Machine-learning estimates, not calculations

{"formula": "Fd-3m LaRh2(111)/Fm-3m Pd(110) junction", "xc": "ML-predicted r²SCAN+rVV10", "interface separation energy [J m-2]": 3.87}
{"formula": "Im-3m Mo(111)/Cmcm La3TaO7(110) junction", "xc": "ML-predicted r²SCAN+rVV10", "remark": "this method failed a lab check: work of separation", "interface separation energy [J m-2]": 1.85}
{"formula": "P-3m1 BaMg2Sb2(0001)/Fm-3m Mg2Sn(111) junction", "xc": "ML-predicted r²SCAN+rVV10", "interface separation energy [J m-2]": 1.33}
{"formula": "P3121 IrGe4(0001)/Pnma BaCO3(001) junction", "xc": "ML-predicted r²SCAN+rVV10", "remark": "this method failed a lab check: work of separation", "interface separation energy [J m-2]": 0.42}
{"formula": "P21/m TaSe3(001) on Fd-3m NdMg2(110)", "xc": "ML-predicted r²SCAN+rVV10", "interface separation energy [J m-2]": 1.93}
{"formula": "P63/mmc Nb2AlC(0001)/R-3c NdAlO3(10-14) junction", "xc": "ML-predicted r²SCAN+rVV10", "remark": "this method failed a lab check: work of separation", "interface separation energy [J m-2]": 2.45}
{"formula": "R-3m KErTe2(0001) on P21/c As2S3(010)", "xc": "ML-predicted r²SCAN+rVV10", "interface separation energy [J m-2]": 0.35}
{"formula": "Au(111) on LaGaO3(100)", "xc": "ML-predicted r²SCAN+rVV10", "remark": "this method failed a lab check: a work of adhesion's change between two substrates", "work of interfacial separation per unit area [J m-2]": 0.83}
{"formula": "Ca(111) on NbO(110)", "xc": "ML-predicted r²SCAN+rVV10", "remark": "this method has passed no lab check, and failed one on pairs that react", "work of interfacial separation per unit area [J m-2]": 2.38}
{"formula": "I-4 Ti3Ge(110)/Pm-3m YbHg(110) junction", "xc": "ML-predicted r²SCAN+rVV10", "interface separation energy [J m-2]": 2.16}
{"formula": "P63/mmc Nb2AlC(0001)/Cmcm ScGe(111) junction", "xc": "ML-predicted r²SCAN+rVV10", "interface separation energy [J m-2]": 3.64}
{"formula": "Fm-3m Au(111)/I41md NbP(001) junction", "xc": "ML-predicted r²SCAN+rVV10", "interface separation energy [J m-2]": 3.53}
{"formula": "Ccce AuSn4(001)/Cmcm CaPtO3(011) junction", "xc": "ML-predicted r²SCAN+rVV10", "remark": "this method failed a lab check: work of separation", "interface separation energy [J m-2]": 1.86}
{"formula": "Fm-3m NiSi2(110)/P6/mmm HfB2(0001) junction", "xc": "ML-predicted r²SCAN+rVV10", "interface separation energy [J m-2]": 4.43}
{"formula": "I4/mmm In(101)/F-43m ZnTe(100) junction", "xc": "ML-predicted r²SCAN+rVV10", "remark": "this method failed a lab check: work of separation", "interface separation energy [J m-2]": 0.66}
{"formula": "R-3m NiCl2(0001) on P-3m1 Ba3MgNb2O9(0001)", "xc": "ML-predicted r²SCAN+rVV10", "interface separation energy [J m-2]": 0.44}